ML estimates for possibly hypothetical materials (not first-principles results).

Calculations on K2ZnV2O7 in P-421m, tetragonal with ML-r2SCAN+rVV10 yield an elastic stiffness constant C12 of 42 GPa.
Calculations on RhFe4Pt3 in P4/mmm with ML-DFT (r2SCAN) yield a cohesive energy (E_coh) of 5.47 eV per atom.
With ML-DFT (r2SCAN), we obtain for As3SbS6 in P-421m, tetragonal a Young modulus of 21.4 GPa.
With ML-r2SCAN+rVV10, we obtain for a-Se39As33Sb28 (remark: a learned potential made the glass) a mean bond distance of 2.594 Å.
With ML-DFT (r2SCAN), we obtain for HfMoNiB2 in Imm2, orthorhombic an ωp,max of 3.99 eV.
With ML-DFT (r2SCAN), we obtain for TlRu(PO4)2 in R-3, rhombohedral an energy separation to the next valence band of the same spin of 0.116 eV.
With ML-r2SCAN+U, we obtain for HoAg3Fe4O12 in Im-3, cubic (at 300 K) a lattice contribution to the thermal conductivity with 100 nm grains of 2.35 W m⁻¹ K⁻¹.
With ML-DFT (r2SCAN), we obtain for Zn2TiON2 in Cmc21, orthorhombic a predicted minimum direct band gap of 2.42 eV.